These calculated values have been blurred a little, so none is exact.

According to approximate HSE06, the pairing energy for neutral pair from neutral constituents (> 0 is attractive) for the Zr<sub>Al</sub>–Ga<sub>Al</sub> center in alpha-aluminum(III) oxide equals about 0.36 eV.
The change in electron barrier height (ΔΦ<sub>B</sub>,n) obtained with approximate r2SCAN (VASP, relaxed, force limit: 0.01, spin orbit: False) for Sb substituting for Si in plane 2 (site 1, 4 Si neighbors) at the a-Mo<sub>0.33</sub>Si<sub>0.67</sub>/Si interface, sample 4 is -0.43 eV.
[approximate r²SCAN] The segregation energy E<sub>seg</sub> from the GaAs interior for interfacial As-site Se in the In<sub>0.25</sub>Ga<sub>0.75</sub>As/GaAs(001) heterostructure (0.78×10¹⁴/cm²) is -0.18 eV.
Here the migration barrier in the (0 0 1) plane for Ge migration by the interstitial mechanism in MoS2 (P63/mmc, bulk 2H, charge 0) (remark: r2SCAN's barrier changed by -0.16 eV from the smaller supercell to the larger, so it may not be converged in the cell's size) is given by approximate r²SCAN as about 0.60 eV.
The grain boundary segregation energy per defect obtained with approximate r2SCAN (VASP, on a learned potential's structure, cutoff ev: 450, mesh ang: 32, semicore: True) for Mo Σ3(112) with substitutional S at one expanded GB site in a cell of 2 times the boundary area is about -0.92 eV.
Estimated segregation free energy at grain boundaries (ΔF<sub>seg</sub>) for tungsten containing dissolved titanium at 800 kelvin (approximate r²SCAN): -0.23 eV.
Checked the approximate PBE0 (0/2-) charge transition level above the VBM for interstitial F next to interstitial H in α-quartz SiO2 (P3221) and got about 7.15 eV.
Property: valence band step from WTe<sub>2</sub> to MoS<sub>2</sub>; system: 1L-WTe<sub>2</sub>/1L-MoS<sub>2</sub> (remark: this method failed a lab check: barrier for holes); approximate r2SCAN+rVV10 with HSE06 band edges value: about -1.44 eV.
The approximate r2SCAN+rVV10 with HSE06 band edges functional places the valence band step from Ga<sub>2</sub>AsP to GaSb for GaSb(110) (F-43m) on a Ga<sub>2</sub>AsP(112) (P-4m2) [zincblende (110)] substrate at 0.20 eV.
Applied to Cd0.9375Mg0.0625Se0.25Te0.75/MgTe on CdTe(001), approximate HSE06 + SOC gives the valence band step from MgTe to Cd<sub>0.9375</sub>Mg<sub>0.0625</sub>Se<sub>0.25</sub>Te<sub>0.75</sub> as about 0.55 eV.
